Surrogate-model predictions

With ML-DFT-HSE06, we obtain for P on O's site next to interstitial Cl in ceria (CeO2) (Fm-3m) (remark: shallow levels aren't counted) an E(4+/2+) - E_VBM of 1.75 eV. With surrogate DFT-HSE06, we obtain for a vacancy of P next to interstitial C in zinc-blende InP (F-43m) (remark: shallow levels aren't counted) an E(+/0) - E_VBM of 1 eV. Calculations on the fluorine-selenium pair (F_i–Se_O) in bixbyite In2O3 (Ia-3, no. 206) with ML-predicted DFT-HSE06 (remark: shallow levels aren't counted) yield an E(3+/+) - E_VBM of 0.96 eV. With surrogate DFT-HSE06, we obtain for B on Zr's site next to P on O's site in monoclinic ZrO2 (P21/c) (remark: shallow levels aren't counted) an E(2+/2-) - E_VBM of 3.12 eV. With ML-predicted DFT-HSE06, we obtain for Te on O's site next to Zn on Mg's site in MgO (Fm-3m) (remark: shallow levels aren't counted) an E(3+/2+) - E_VBM of 0.61 eV. Calculations on interstitial C next to interstitial N in rhombohedral LaAlO3 (R-3c) with estimated DFT-HSE06 (remark: shallow levels aren't counted) yield an acceptor ionization energy (0/-) of 3.35 eV. With ML-estimated DFT-HSE06, we obtain for the sulfur-nickel pair (SO–NiSc) in cubic Sc2O3 (remark: shallow levels aren't counted) an E(2-/3-) - E_VBM of 5.22 eV. With ML-predicted DFT-HSE06, we obtain for the chromium-nickel pair (Cr_i–Ni_Be) in bromellite (BeO) (remark: shallow levels aren't counted) an acceptor ionization energy (0/-) of 6.4 eV. With surrogate DFT-HSE06, we obtain for the yttrium-hafnium pair (YAl–HfAl) in corundum (Al2O3) (remark: shallow levels aren't counted) an E(-/2-) - E_VBM of 7.95 eV. Calculations on the selenium-aluminum pair (SeO–AlGe) in hexagonal GeO2 with ML-predicted DFT-HSE06 (remark: shallow levels aren't counted) yield an E(4+/3+) - E_VBM of 0.17 eV. With ML-estimated DFT-HSE06, we obtain for the nitrogen-lutetium pair (N_i–Lu_Si) in 4H-SiC (remark: shallow levels aren't counted) an E(+/0) - E_VBM of 0.74 eV. Calculations on the sodium-selenium pair (Na_i–Se_O) in alpha-quartz SiO2 (P3221, no. 154) with surrogate DFT-HSE06 (remark: shallow levels aren't counted) yield an E(3+/+) - E_VBM of 0.11 eV. Calculations on the indium-boron pair (InSi–BSi) in zircon-type HfSiO4 with ML-predicted DFT-HSE06 (remark: shallow levels aren't counted) yield an E(+/0) - E_VBM of 0.58 eV. With ML-DFT-HSE06, we obtain for the strontium-sodium pair (SrHf–NaHf) in HfO2 (Pca21, no. 29) (remark: shallow levels aren't counted) an E(-/3-) - E_VBM of 1.57 eV. Calculations on Hf on Si's site next to a vacancy of Si in β-Si3N4 (P63/m) with ML-estimated DFT-HSE06 (remark: shallow levels aren't counted) yield an E(-/2-) - E_VBM of 1.83 eV. Calculations on the selenium-beryllium pair (SeC–BeC) in cubic diamond (C) with ML-DFT-HSE06 (remark: shallow levels aren't counted) yield an acceptor ionization energy (0/-) of 4.44 eV.